Neural-network predictions for real and hypothetical materials (not calculations):

- monoclinic Sr2TiO6 (C2/m, monoclinic): ML-r2SCAN+U (remark: without LO-TO splitting) highest phonon wavenumber at q = 0 (without LO–TO splitting) 1005 1/cm
- cubic Co4P (Pm-3m, cubic): ML-r²SCAN (remark: without LO-TO splitting) highest phonon wavenumber at q = 0 (without LO–TO splitting) 396 1/cm
- rhombohedral RhGdLiSrNaF10 (R3m, rhombohedral): ML-r2SCAN0 (remark: without LO-TO splitting) highest phonon wavenumber at q = 0 (without LO–TO splitting) 602 1/cm
- trigonal In2Ca3Ge4O14 (P321, trigonal): ML-r²SCAN (remark: without LO-TO splitting) highest phonon wavenumber at q = 0 (without LO–TO splitting) 842 1/cm